Surrogate-model predictions

surrogate r2SCAN+rVV10 predicts that body-centered cubic Ta(110) deposited on mullite-type Bi2Al4O9(010) (remark: this method failed a lab check: work of separation) has a work of separation of 2.02 J/m².
surrogate r2SCAN+rVV10 predicts that 3C-Ag(111) deposited on orthorhombic CaH2(100) (remark: this method failed a lab check: work of separation) has a work of separation of 1.02 J/m².
surrogate r2SCAN+rVV10 predicts that monoclinic Cu2SiS3(010) deposited on tetragonal PtS(101) has a work of separation of 0.75 J/m².
surrogate r2SCAN+rVV10 predicts that trigonal Li2CeP2(10-11) deposited on cubic BaO(100) has a work of separation of 0.94 J/m².
surrogate r2SCAN+rVV10 predicts that monoclinic LaTaO4(001) deposited on trigonal SrMg2Bi2(10-11) has a work of separation of 0.99 J/m².
surrogate r2SCAN+rVV10 gives monoclinic CuAl(001) deposited on bcc Cs(100) a work of separation of 1.1 J/m².
surrogate r2SCAN+rVV10 predicts that cubic LaSn3(110) deposited on rhombohedral CuInO2(11-20) (remark: this method failed a lab check: work of separation) has a work of separation of 1.76 J/m².
surrogate r2SCAN+rVV10 predicts that the TiO2-terminated BaTiO3(001)–Pt3Sn(111) interface (remark: this method failed a lab check: a work of adhesion's change between two substrates) has a work of separation of 1.1 J/m².
surrogate r2SCAN+rVV10 gives Pm-3m MgAg(110) on P63/mmc Ti2AlN(0001) a work of separation of 3.1 J/m².
surrogate r2SCAN+rVV10 predicts that rhombohedral NiS(11-20) deposited on chalcopyrite CuAlTe2(110) (remark: this method failed a lab check: work of separation) has a work of separation of 0.68 J/m².
surrogate r2SCAN+rVV10 predicts that monoclinic Gd3BiO3(100) deposited on B1 LiF(100) has a work of separation of 0.49 J/m².
surrogate r2SCAN+rVV10 gives the Zr-terminated Zr2SnC(0001)–Pt(111) interface (remark: this method has passed no lab check, and failed one on pairs that react) a work of separation of 5.93 J/m².
surrogate r2SCAN+rVV10 gives cubic SrTl(110) deposited on cubic Rb2Se(110) (remark: this method failed a lab check: work of separation) a work of separation of 0.75 J/m².
surrogate r2SCAN+rVV10 predicts that cubic ZrRu(100) deposited on orthorhombic PtGe2(101) has a work of separation of 3.84 J/m².
surrogate r2SCAN+rVV10 predicts that cubic RuAl(100) deposited on chalcopyrite CuInTe2(001) (remark: this method failed a lab check: work of separation) has a work of separation of 2.89 J/m².
surrogate r2SCAN+rVV10 predicts that Fm-3m NbN(100) on I-42m V3S(110) has a work of separation of 3.99 J/m².